Estimated by a model fitted to DFT

## PrB6 (111) [Pm-3m]/Pt2B (10-10) [P63/mmc] interface
ML-r2SCAN+rVV10 results
ideal work of separation (W_sep): 2.53 J m⁻²

## CuAu (110) [P4/mmm]/Pd2Si (10-10) [P-62m] interface
ML-r2SCAN+rVV10 results
ideal work of separation (W_sep): 2.79 J m⁻²

## YRh2 (110) [Fd-3m]/TiB2 (10-11) [P6/mmm] interface
ML-r2SCAN+rVV10 results
ideal work of separation (W_sep): 3.92 J m⁻²

## Pm-3m NdCd(100) on Im-3m Ta(100)
ML-r2SCAN+rVV10 results
ideal work of separation (W_sep): 2.78 J m⁻²

## Pbcn V2C(010) on P63/mmc Cd(0001)
ML-r2SCAN+rVV10 results
ideal work of separation (W_sep): 2.04 J m⁻²

## Cu3VS4 (100) [P-43m]/LaN (100) [Fm-3m] interface
ML-r2SCAN+rVV10 results
ideal work of separation (W_sep): 1.44 J m⁻²

## Ga2O3 (100) [C2/m]/SrZrO3 (010) [Pnma] interface
ML-r2SCAN+rVV10 results
ideal work of separation (W_sep): 1.83 J m⁻²

## Fm-3m LaSe(100) on P4/nmm LaSF(001)
ML-r2SCAN+rVV10 results
remark: this method failed a lab check: work of separation
ideal work of separation (W_sep): 0.74 J m⁻²